Estimates, from a fitted model

Columns: ML-estimated bandgap [eV]; ML-estimated formation enthalpy [eV/atom]; ML-estimated Debye temperature [K]
Cs9Mn5As3Cl4O15 = 3.63 -2.0 208
Ag2TeBr6 = 2.31 -0.45 124
CsBaBi = 0.75 -0.9 109
MgLiSbS3 [P21/c, #14] = 2.13 -1.1 298
CsAlSe3 = 2.29 -1.1 141
Ca(LaO2)2 = 5.19 -3.6 393
Ca0.1Ba1.9ZnSO6 = 5.57 -2.5 357
PrTa0.99Nb0.01O4 = 4.41 -3.5 403
Nd2VCuO6 = 1.14 -2.9 404
Bi(HF)(BF4)2F = 5.89 -2.6 238
SrLi4(BS3)2 = 3.67 -1.3 314
ZnIn2O4 = 3.07 -1.9 431
Si0.1Ti0.9Se2 = 0.13 -1.2 225
Tl2Ru2O7 = 0.41 -1.0 380
Mg0.9Ca0.1GeO3 [R-3, #148] = 5.75 -2.5 692
Zr3NaK3Se8 = 1.70 -1.6 201
Ba0.5Sn0.5AgAuGeSe4 = 1.30 -0.53 165
Tl0.42Bi1.99Sb0.01Se3 = 0.41 -0.33 165
Sn0.98Y0.02Se2 = 1.17 -0.45 180
Ba2Sm0.9Fe0.1InTe5 = 1.19 -1.4 167
In2Bi3S7I = 1.56 -0.50 189
barium zirconium selenide = 1.08 -1.9 223
ZnS0.94O0.06 = 3.35 -1.1 342
Mn4P2H7C7Br4 = 3.00 -0.26 230
La2CsCl7 = 6.96 -2.7 207
Tm0.7Lu0.3VO4 = 3.64 -3.2 415
Ti(WO4)2 = 3.44 -2.5 336
Ag0.8Tl0.2YbSe2 = 1.11 -1.3 181
MnSnSbO6 [P42nm, #102] = 2.09 -1.8 508
Sr0.9Ca0.1F2 = 10.64 -4.2 384
Ba2.4Sr0.6Mn2O7 = 1.94 -2.6 380
TbAgZn0.6Mg0.4P2 = 0.96 -0.9 305